β-Ga1.5Al0.5O3/β-Al0.5In0.25Ga1.25O3 (substrate: β-In0.25Ga1.75O3(001)) by an ML model of a dielectric-dependent hybrid + spin-orbit coupling (remark: this method failed a lab check) -> valence-band edge of β-Al0.5Ga1.5O3 above that of β-Al0.5In0.25Ga1.25O3 0.00 eV
Ni3Si/GaN (000-1) by ML-r2SCAN with HSE06 band edges (remark: this method failed a lab check) -> electron injection barrier 0.70 eV
CuGeIn (C2/m) by ML-r2SCAN -> plasma frequency 5.99 eV
BaSiF6 (11-20) (R-3m) covered by GaP (100) (F-43m) by ML-r2SCAN+rVV10 with HSE06 band edges -> valence-band edge of GaP above that of BaSiF6 5.83 eV
triclinic Rh8Nb3W2 intermetallic (P-1), (01-1) slab by ML-r2SCAN -> vacuum work function 4.68 eV
a-Si-Sr-B-Al-O (cation ratio Si:Sr:B:Al = 82:10:5:3) by ML-r2SCAN+rVV10 (remark: a learned potential made the glass) -> Young's modulus (Y) 62 GPa
La4Pr3Te7Br3O11 (P-421c) by ML-r2SCAN+rVV10 -> hole mass 0.64 m0
RuO2 (110)/1L GaTe by ML-r2SCAN+rVV10 -> work per unit area to rigidly separate the interface 0.40 J/m^2
Rb4Ta2C2Br2O9 (P21/c) by ML-HSE06 -> optical permittivity ε_opt 2.79
orthorhombic Cd4OS3 (Pmn21) by ML-r2SCAN -> average linear thermal expansion coefficient at 300 K 3.9 ppm/°C
orthorhombic Sc2Pt5Au intermetallic (Pbam), (041) slab by ML-r2SCAN -> energy of adsorption of OOH (r²SCAN meta-GGA) 2.59 eV
Re (0001)/Mo-terminated Mo3Si (110) interface by ML-r2SCAN+rVV10 (remark: this method failed a lab check) -> reversible work per unit area to separate the interface into two free surfaces 5.02 J/m^2
trigonal indium iridium telluride InIrTe (P3m1), Te and Ir on each other's sites, charge: 0 by ML-r2SCAN -> ΔE for site exchange of a nearby atom pair 2.14 eV
orthorhombic disodium peroxide (P212121), (101) slab by ML-r2SCAN+rVV10 -> E_vac − E_VBM 2.64 eV
CoSn2 (101) (I4/mcm)/Mo (100) (Im-3m) by ML-r2SCAN+rVV10 (remark: this method failed a lab check) -> work per unit area to separate the interface into two free surfaces 3.31 J/m^2
monoclinic palladium iridium sulfide PdIr2S4 (P21/c) by ML-r2SCAN+rVV10 -> average electron effective mass 1.08 m0